Estimates for ideal, clean interfaces

KNbO$_3$(100)/SrHfO$_3$(101) stack | ML-r2SCAN+rVV10 | interface separation energy 1.1 J m-2